Estimated by a model fitted to DFT

Compound	Space group	System	Functional	Remark	Result
WSe2	P63/mmc	Sn_i in the +2 charge state, bulk 2H	ML-r2SCAN	-	energy barrier for diffusion (excluding formation) 1.58 eV
ZrSiO4	I41/amd	bromine migration by the interstitial mechanism, zircon-type, charge -1	ML-r2SCAN	-	migration barrier 0.18 eV
zinc-blende GaAs	-	Ge at a Ga site paired with an As vacancy	ML-estimated HSE06	shallow levels aren't counted	transition level above valence band (0/-1) 1.12 eV
wurtzite GaN	-	F_N-Sn_Ga complex	ML-predicted HSE06	-	neutral binding energy 1.11 eV
β-Ga2O3	-	vacancy of O next to interstitial Be	ML-predicted HSE06	shallow levels aren't counted	transition level above valence band (+4/+2) 2.05 eV
HfZrO4	Pc	P on O's site next to Sr on Hf's site, an ordered alloy	surrogate HSE06	-	charge-conserving binding energy for P_O(+5) + Sr_Hf(-2) → P_O–Sr_Hf(+3) 2.43 eV
monoclinic HfO2	-	1NN complex of the Ag_Hf substitutional defect with Lu on the Hf sublattice	estimated HSE06	shallow levels aren't counted	position of the +1/0 level above the VBM 0.41 eV
α-quartz SiO2	P3221	B at a Si site next to substitutional Sb on the Si sublattice	surrogate HSE06	shallow levels aren't counted	transition level above valence band (+1/0) 0.82 eV
zinc-blende BAs	-	one As atom in place of a host B atom adjacent to substitutional Sc on the B site	estimated HSE06	-	binding energy (positive if they attract) (between neutral defects) 0.12 eV
corundum (Al2O3)	-	complex of Be substituting for Al and In on the Al site	surrogate HSE06	shallow levels aren't counted	+2/+1 charge-state transition energy above the VBM 0.32 eV
α-Ge	-	complex of a Ge vacancy and interstitial C	ML-HSE06	-	binding energy (positive if they attract) (v_Ge(-2) + C_i(0) → v_Ge–C_i(-2)) 2.38 eV
rutile GeO2	-	Mo on Ge's site next to Sc on Ge's site	surrogate HSE06	-	binding energy of the neutral pair 3.2 eV
monoclinic ZrO2	P21/c	substitutional Si on the Zr sublattice beside C replacing a Zr atom	ML-estimated HSE06	-	energy gain upon C_Zr(-2) + Si_Zr(-2) → C_Zr–Si_Zr(-4) 0.98 eV
4H-SiC	P63mc	nearest-neighbor pair of Pt at a Si site and As on the Si site	surrogate HSE06	shallow levels aren't counted	-1/-2 level, VBM-referenced 2.78 eV
β-Si3N4	-	O interstitial beside an Al atom occupying a Si site	surrogate HSE06	-	energy lowering upon pairing, Al_Si(0) + O_i(0) → Al_Si–O_i(0) 0.73 eV
c-Si	-	Sb_Si-Mn_i pair	ML-predicted HSE06	shallow levels aren't counted	thermodynamic +2/+1 level above the valence band 0.66 eV
MgO	Fm-3m	nearest-neighbour pair of one Ba atom in place of a host Mg atom and B substituting for Mg	ML-HSE06	-	binding energy evaluated at the valence band's top 0.71 eV
C	Fd-3m	Li atom occupying a C site beside Al at a C site	surrogate HSE06	-	pair binding energy for a Fermi level at mid-gap 3.02 eV
sinoite (Si2N2O)	-	P occupying one O site as a nearest neighbour of the Ba-on-Si substitution	ML-estimated HSE06	-	binding energy (positive if they attract) (Ba_Si(0) + P_O(0) → Ba_Si–P_O(0)) 2.71 eV
InGaZnO4	P2/m	In substituting for O and the Ge_In substitutional defect on neighbouring sites, an ordered alloy	ML-estimated HSE06	-	Fermi-level-dependent binding energy at the conduction band's bottom 1.36 eV
tetragonal SrTiO3	-	Si_Sr-Sn_Ti pair	surrogate HSE06	-	binding energy (positive if they attract) (Si_Sr(0) + Sn_Ti(0) → Si_Sr–Sn_Ti(0)) -0.02 eV
GaP	F-43m	ruthenium migration by the interstitial mechanism, zinc-blende, charge 0	surrogate r2SCAN	-	energy barrier for diffusion (excluding formation) 0.89 eV
zinc-blende ZnTe	-	nearest-neighbor pair of a H_i interstitial and a Si atom occupying a Zn site	ML-predicted HSE06	-	binding energy (positive if they attract) (Si_Zn(0) + H_i(-1) → Si_Zn–H_i(-1)) 0.71 eV
zinc-blende SiGe	-	Be_Si-Fe_i complex, an ordered alloy	ML-predicted HSE06	-	binding energy (positive if they attract) (Be_Si(-2) + Fe_i(+1) → Be_Si–Fe_i(-1)) 0.93 eV
wurtzite AlN	P63mc	Na_Al substitutional defect directly beside Cl on the N sublattice	ML-estimated HSE06	-	binding energy for E_F pinned at mid-gap 2.83 eV
zinc-blende ZnSe	-	germanium substituting for zinc next to nitrogen at a selenium site	ML-HSE06	-	binding energy for all-neutral constituents 2.11 eV
bixbyite In2O3	Ia-3	Br on O's site next to C on O's site	ML-predicted HSE06	shallow levels aren't counted	+5/+3 transition level relative to the CBM (downward) 0.76 eV